Properties predicted by machine learning for possibly hypothetical materials (not calculations):

SeZr (space group P-6m2); ML-r2SCAN; formation energy: -1.56 eV/atom
Hf2CO2 (space group P63/mmc); ML-r2SCAN+rVV10; predicted band gap: 0.63 eV
CaO(100) on an In6S7(001) substrate; ML-r2SCAN+rVV10 with HSE06 band edges; valence offset (film less substrate): -1.20 eV
Li2NbO6Ta (space group R3), hydrogen on the oxygen site; ML-HSE06 (remark: further charges may be stable); transition level above valence band (+1/0): 4.37 eV
interface of InAs with Al0.9375Ga0.0625Sb, pseudomorphic on GaSb(001); ML-HSE06 + SOC (remark: this method failed a lab check); hole barrier from the first layer into the second: -0.23 eV
CdP2 (space group I4122), germanium on the phosphorus site; ML-HSE06 (remark: further charges may be stable); transition level above valence band (0/-1): 0.33 eV
HfPd on amorphous HfO2; ML-r2SCAN (remark: a learned potential made the glass); unrelaxed work of separation: 3.28 J/m²
Ca4Si2O7F2 (space group P21/c), Al on Si's site, in the growth that favours it most; ML-r2SCAN with HSE06 band edges (remark: further charges may be stable); formation energy with Fermi level in mid gap: 0.19 eV
As4Ga2Sr3 (space group Pnma); ML-HSEsol (remark: without LO-TO splitting); highest zone-center phonon: 255 cm-1
MgSr3Y (space group C2/m); ML-r2SCAN; shear modulus: 10.0 GPa
AsOs2Sc (space group Fm-3m); ML-r2SCAN+rVV10; formation energy: -0.17 eV/atom
Ti3Zn (space group P63/mmc); ML-r2SCAN; predicted band gap: 0.00 eV
amorphous Si14S86; ML-r2SCAN+D3 (remark: a learned potential made the glass); predicted gap without tail states: 2.66 eV
B3BrO9Sr5 (space group C2221); ML-r2SCAN (remark: without LO-TO splitting); highest zone-center phonon: 1318 cm-1
amorphous Ge26Sb8Se33Te33; ML-r2SCAN+rVV10 (remark: a learned potential made the glass); formation energy: -0.07 eV/atom
Ga3Hf2Rh (space group Cm); ML-r2SCAN; predicted band gap: 0.00 eV
Be5Na2P5Y (space group I-42d); ML-r2SCAN; hole mass: 0.50 m_e
AgNa2NbSe4 (010) surface (space group Fddd); ML-r2SCAN+rVV10; surface energy: 0.28 J/m2
interface of β-Al1.25In0.5Ga0.25O3 with β-Bi2O3, pseudomorphic on β-Ga2O3(−201); an ML model of a dielectric-dependent hybrid + SOC (remark: this method failed a lab check); hole barrier from the first layer into the second: -1.19 eV
amorphous BSiTiAlOx (B:Si:Ti:Al = 38:29:21:12); ML-r2SCAN (remark: a learned potential made the glass); static dielectric constant: 5.86
Au8Ba9P8Sr7 (space group P-3m1), temperature: 300; ML-r2SCAN+rVV10; mean lattice thermal conductivity with one isotope of each element at 300 K by the Boltzmann equation in r2SCAN: 0.78 W/(m K)
amorphous Sb24Sr20S41Se15; ML-r2SCAN+rVV10 (remark: a learned potential made the glass); formation energy: -0.80 eV/atom
amorphous tin titanium oxide (Sn0.96Ti0.04O2); ML-r2SCAN+rVV10 (remark: a learned potential made the glass); density: 6.47 g/cm³
RhZn (331) surface (space group Fd-3m); ML-r2SCAN; work function: 4.57 eV